Estimates, from a fitted model

For each compound: ML-estimated band-gap energy [electron volts]; ML-estimated formation enthalpy [eV atom⁻¹]; ML-estimated volume modulus [GPa]; ML-estimated thermal conductivity [W/m·K]; ML-estimated volume per atom [Å³ per atom]
CaLi3MnC3: 1.20, -0.16, 68, 7.0, 12.4
NaLa2Ta0.95Nb0.05O6: 4.31, -3.3, 96, 1.96, 13.9
Rb3V6Ga3CoO22: 2.09, -2.3, 55, 2.00, 15.0
Sr0.96Ca0.04ZnSO: 3.49, -2.1, 72, 2.38, 19.0
MnAg2GeS4: 2.35, -0.51, 59, 0.64, 22
Pr2SeO6: 4.24, -2.6, 119, 2.87, 13.9
GaTbSe3: 1.89, -1.4, 54, 1.02, 25
Bi2S2.22Se0.78: 0.88, -0.31, 38.5, 0.79, 26
CsPb0.37Sn0.63I3: 1.31, -1.1, 14.6, 0.301, 46
Pr4EuCu3S12: 1.18, -1.6, 74, 1.16, 21
SmTl8.46Ag0.54Te6: 0.52, -0.48, 28.8, 0.376, 32
RbSmCdSe3: 2.43, -1.5, 26.8, 0.99, 30
ErZn3P3: 0.86, -0.74, 76, 3.69, 19.3
Mg3Sb1.64Bi0.36: 0.44, -0.47, 41.3, 1.33, 26
Rb2Zr0.94Ti0.06F6: 7.46, -3.6, 23.2, 1.56, 17.0
Co2Se3: 0.32, -0.37, 91, 2.59, 16.5
BaTa0.02Sb1.98O11P2: 4.09, -2.3, 58, 3.05, 13.8
GaCuSe0.21S1.79: 2.30, -0.72, 89, 3.46, 19.0
KLuSe2: 3.28, -1.9, 42.0, 2.95, 28
Lu0.23Ti0.77CoO4: 1.35, -2.2, 166, 3.44, 10.4
Ba2Cu2SnS5: 1.80, -1.3, 48.6, 0.90, 23
Na2Ge2Zn3Se8: 2.42, -0.75, 28.3, 1.16, 25
GaN0.9997C0.0003: 3.37, -0.75, 207, 176, 11.5
KMgAlH6: 4.14, -0.24, 32.8, 4.19, 11.5